Surrogate-model predictions for known or invented materials (not calculations)

Formula  Symmetry  System  Functional  Remark  Result
film of Hf₂Ge(211) on palladium(100)  -  -  ML-r²SCAN+rVV10  this method failed a lab check  interfacial work of separation 4.83 J/m²
tetragonal B₂PaRh  I-4m2  -  ML-r2SCAN  -  room-temperature resistivity 58 μΩ·cm
Ca₅Sb₃ on top of 6H-SiC(0001)  -  -  ML-r²SCAN with HSE06 band edges  this method failed a lab check  n-type SBH 0.76 eV
ZnGa2S4  I-42m  -  ML-r²SCAN+rVV10  -  m_e* 0.243 m_e
cubic GePV₆  Pm-3  -  ML-r2SCAN  -  plasma frequency ω_p 3.34 eV
sodium sulfide (110) on boron phosphide (110)  -  -  ML-r²SCAN+rVV10 with HSE06 band edges  -  valence band offset of Na₂S with respect to BP -2.10 eV
Sr3CoFeO5  P63/mmc  -  ML-r²SCAN+U+rVV10  -  E_f -2.38 eV per atom
monolayer WS2 on Cu(110)  -  -  ML-r²SCAN+rVV10  -  ideal work of separation (unrelaxed) 0.97 J/m²
MoIr on top of aluminum phosphide (001)  -  -  ML-r2SCAN  -  interfacial energy γ 1.16 J/m²
Rh5Ge4  R3  -  ML-r2SCAN  -  estimated energy band gap 0.00 eV
In₀.₅Al₀.₁₈₇₅Ga₀.₃₁₂₅As/Hg₀.₀₆₂₅Cd₀.₉₃₇₅S₀.₈₁₂₅Se₀.₀₆₂₅Te₀.₁₂₅ heterojunction (substrate: In₀.₆₂₅Al₀.₃₇₅As(001))  -  -  ML-HSE06+SOC  this method failed a lab check  valence band offset of In₀.₅Al₀.₁₈₇₅Ga₀.₃₁₂₅As with respect to Hg₀.₀₆₂₅Cd₀.₉₃₇₅S₀.₈₁₂₅Se₀.₀₆₂₅Te₀.₁₂₅ 0.77 eV
amorphous Ge₁₇Si₂₇Te₄₈Se₈ (at.%)  -  -  ML-r²SCAN+rVV10  a learned potential made the glass  formation energy per atom 0.00 eV per atom
CdGa4As4S  R3m  C on S's site, in the growth that favours it most  ML-r²SCAN with HSE06 band edges  further charges may be stable  defect formation energy at mid-gap 2.56 eV
amorphous (ZrO₂)₀.₆₄(WO₃)₀.₃₆  -  -  ML-r²SCAN+rVV10  a learned potential made the glass  formation energy per atom -3.05 eV per atom
a-HfSiO₄ with a crystalline Pd₃Fe metal gate  -  -  ML-r2SCAN  a learned potential made the glass; this method failed a lab check  effective gate work function φ_m,eff 5.09 eV
PdCoO₂(01-12)/CaZn₂As₂(10-11) interface  -  -  ML-r²SCAN+rVV10 with HSE06 band edges  this method failed a lab check  n-type SBH 1.12 eV
β-AlInₓGa₁₋ₓO₃ (x = 0.5)/β-(InₓGa₁₋ₓ)₂O₃ (x = 0.125) heterojunction (substrate: β-Ga₂O₃(001))  -  -  an ML model of a dielectric-dependent hybrid+SOC  this method failed a lab check  valence band offset of β-AlIn₀.₅Ga₀.₅O₃ with respect to β-In₀.₂₅Ga₁.₇₅O₃ 0.00 eV
orthorhombic ordered MgSn₀.₅Ge₀.₅P₂  Pmn2₁  -  ML-r²SCANh  -  high-frequency relative permittivity 7.70
Sc3Al5Fe3ReGe3  Cmmm  -  ML-r2SCAN  -  plasma frequency ω_p 2.01 eV
Zn₀.₃₇₅Mg₀.₆₂₅Se₀.₆₂₅Te₀.₃₇₅/Si₁₋ₓGeₓ (x = 0.28125) heterojunction (substrate: GaAs(001))  -  -  ML-HSE06+SOC  this method failed a lab check  conduction band offset of Si₀.₇₁₈₇₅Ge₀.₂₈₁₂₅ with respect to Zn₀.₃₇₅Mg₀.₆₂₅Se₀.₆₂₅Te₀.₃₇₅ -0.62 eV
orthorhombic Bi₂Cs₂Sn  Ibam  Bi–Sn antisite pair, charge: 0  ML-r2SCAN  -  defect formation energy E_form of a closely spaced antisite pair 0.75 eV
trigonal Br₆KLiPu (0001) surface  P-31c  -  ML-r²SCAN+rVV10  -  ionization potential 6.61 eV
orthorhombic Cu₂S₃Si  Imm2  -  ML-r²SCAN+rVV10  -  shear modulus μ 38.6 GPa
amorphous Sn₁₃Te₁₄Se₇₃ (at.%)  -  -  ML-r2SCAN  a learned potential made the glass  DC dielectric constant 13.9
triclinic As₂PtSi₃  P1  C substitutional on As  ML-HSE06  further charges may be stable  (0/-) charge transition level above the VBM 0.00 eV
tetragonal Ga₂GeN₄Zn  I-42m  Co substitutional on Ge  an ML model of the study of a defect (r²SCAN, against HSE06's band edges)  further charges may be stable  defect formation enthalpy at mid-gap E_F under the growth conditions most favourable to the defect 3.08 eV
F-43m AlP(100) on P21/c As2S3(010)  -  -  ML-r²SCAN+rVV10 with HSE06 band edges  -  valence band offset of AlP with respect to As₂S₃ 0.36 eV
monoclinic La₄O₁₁V₂  P2₁/c  -  ML-r2SCAN  -  high-frequency relative permittivity 4.19
Sc2Ti2O  Fd-3m  (311) surface  ML-r²SCAN+rVV10  -  specific surface energy 1.70 J/m²
hexagonal Ga₄NaNb (20-21) surface  P-62m  -  ML-r2SCAN  -  r²SCAN ΔE_ads(F) -1.88 eV
amorphous Ge25Se41S34  -  -  ML-r²SCAN with HSE06's shift  a learned potential made the glass; this method failed a lab check  estimated E_g (Tauc) 1.97 eV
Y₃Si₅ on top of gallium nitride (000-1)  -  -  ML-r²SCAN with HSE06 band edges  this method failed a lab check  n-type SBH 0.06 eV